Predictions of a model fitted to DFT.

With ML-r2SCAN+rVV10 with HSE06 band edges, we obtain for P_{Ge} in CuGaGe2P4 in I-4, no. 82 (remark: further charges may be stable) a charge-state transition level (+1/0) referenced to the VBM of 1.3 eV.